| compound | method | remark | Young's modulus [GPa] |
|---|---|---|---|
| amorphous ZrAlON (24.4 at.% Zr, 15.6 at.% Al, 35.4 at.% O and 24.6 at.% N) | ML-r2SCAN+rVV10 | a learned potential made the glass | 154 |
| amorphous W-Ta-Si (30 at.% Ta and 13 at.% Si, balance W) | ML-r2SCAN | a learned potential made the glass; the modulus is about 15% above a fully relaxed glass's | 212 |
| amorphous phosphorus scandium indium oxide (P0.5Sc0.33In0.17O2) | ML-r2SCAN+rVV10 | a learned potential made the glass | 73 |
| amorphous Zn-Ge-La (37 at.% Ge and 25 at.% La, balance Zn) | ML-r2SCAN+rVV10 | a learned potential made the glass | 67 |
| amorphous Si82Sr13Mg5 oxide | ML-r2SCAN+rVV10 | a learned potential made the glass | 65 |
| amorphous Te-Ge-Sb-Se (29 at.% Ge, 20 at.% Sb and 17 at.% Se, balance Te) | ML-r2SCAN+rVV10 | a learned potential made the glass | 25.0 |
| amorphous As23Ge31Ag46 | ML-r2SCAN+rVV10 | a learned potential made the glass | 50.4 |
| amorphous aluminum titanium magnesium oxide (Al0.56Ti0.3Mg0.14O1.58) | ML-r2SCAN+rVV10 | a learned potential made the glass | 138 |
| amorphous S-Ge-Se (28 at.% Ge and 24 at.% Se, balance S) | ML-r2SCAN+rVV10 | a learned potential made the glass | 13.3 |
| amorphous Ge-Se-As (38 at.% Se and 20 at.% As, balance Ge) | ML-r2SCAN+rVV10 | a learned potential made the glass | 32.9 |
| amorphous tantalum boron titanium oxide (Ta0.59B0.22Ti0.19O2.185) | ML-r2SCAN+rVV10 | a learned potential made the glass | 86 |
| amorphous C84H16 at 2.624 g/cm³ | ML-r2SCAN+rVV10 | a learned potential made the glass | 455 |
| amorphous SiZrCaYON (20.6 at.% Si, 8.6 at.% Zr, 5.6 at.% Ca, 2.6 at.% Y, 51.9 at.% O and 10.6 at.% N) | ML-r2SCAN+rVV10 | a learned potential made the glass | 98 |
| amorphous Si81Ca19 oxide | ML-r2SCAN+rVV10 | a learned potential made the glass | 65 |
| amorphous Nb69Hf22Si9 oxide | ML-r2SCAN+rVV10 | a learned potential made the glass | 76 |
| amorphous B:H (26 at.% H, density 1.620 g/cm³) | ML-r2SCAN+rVV10 | a learned potential made the glass | 116 |